Machine-learning estimates for known or invented materials.

HgMnTe$_2$ [P$\bar{4}$m2]
functional: ML-r2SCAN+U
ferromagnetic stabilization energy relative to the lowest competing magnetic order: -51 meV per magnetic atom